ML-r2SCAN predicts that NiAuMg$_2$ (space group Pmma) has an E$_{coh}$ per atom of 3.22 eV atom⁻¹. ML-HSE06 predicts that V$_2$MoO$_8$ (space group Cmm2) has an optical birefringence of 0.497. ML-r2SCAN gives MgNiPt$_4$Zn$_4$ (space group Pm) a single-crystal elastic constant C33 of 240 GPa. ML-r2SCAN predicts that Mo$_5$Ge$_3$ (space group Imma) has a reflectivity at the dip of 51.1 %. ML-r2SCAN gives ScMgZn$_2$Ge$_2$ (space group P-3m1) an absorption cross section per unit volume of a small sphere in water from 700 to 1350 nm of 4.47 μm²/μm³. ML-r2SCAN with HSE06's shift gives non-crystalline TiO$_2$–PbO–La$_2$O$_3$–Nb$_2$O$_5$ (46.4 mol% TiO$_2$, 34.5 mol% PbO, 10.7 mol% La$_2$O$_3$, 8.3 mol% Nb$_2$O$_5$) (remark: a learned potential made the glass; this method failed a lab check) a n at 633 nm of 2.273. ML-HSE06 gives Au$_2$MgBr$_8$ (space group P-31m) an optical birefringence of 0.555. ML-r2SCAN+U gives K$_7$Co$_7$O$_{16}$ (space group P-4) an energy of the lowest non-ferromagnetic order relative to the ferromagnetic state of -275 meV per magnetic atom. ML-r2SCAN predicts that chromium(VI) oxide (space group P-42$_1$m) has a transverse contraction ratio of 0.245. ML-r2SCAN+rVV10 shifted to the HSE06 gap gives Ca$_2$MgP$_2$ (space group Cmc2$_1$) a threshold energy for direct absorption of 1 per micrometer of 2.54 eV. ML-r2SCAN+rVV10 shifted to the HSE06 gap predicts that Si2SeS3 (space group Pm) has a threshold energy for direct absorption of 1 per micrometer of 4.02 eV. ML-r2SCAN predicts that Ca$_4$Mg$_3$Zn$_3$CoAu (space group Cm) has an interband part of Im ε(ω) at a photon energy of 1.25 eV of 28.0. ML-r2SCAN+U gives CoSb2O6 (space group P42/mnm) a Θ$_D$ from the first moment of the phonon DOS of 761 K. ML-r2SCAN gives Zr$_2$Ni$_2$GaSn (space group I-42d) an α$_{el}$ of 22.2 Å³ per formula unit. ML-r2SCAN predicts that Y$_2$Zn$_3$Ir$_5$N$_2$ (space group P-42m) has a shear sound velocity of 2.38 km/s. ML-r2SCAN predicts that CoRhPt$_2$ (space group P4/mmm) has a Debye temperature T$_D$ of 365 K.